Estimates, from a fitted model

ML-estimated Debye θ [K]:
Fe2KSi2, 337
AlPd2Nb, 216
HfLaLi4K5F16, 351
Sn2EuSb2, 181
Pr0.98Sb0.81Se0.1815Te1.0285, 223
TbMn5.03Ti0.97Sn6, 322
P4/nmm NiScBN, 644
BaMnP2, 310
LaPt1.1Si0.9, 226
SnMgRb3As3, 173
Mg2Ru, 342
Mo2NSi2Y, 491
RhMnBa3O6, 322
SrHfAs2Ru, 251
La3Co4Pb13, 167
CrSe2, 252
P4/nmm PtCdMn, 227
NbV2, 319
As2LaPt2, 236
Hf0.78Nb0.22, 154
Gd4BeIr4O15, 380
Ta5Sn4, 282
YbH6Rh3, 339
Al2GeO5, 723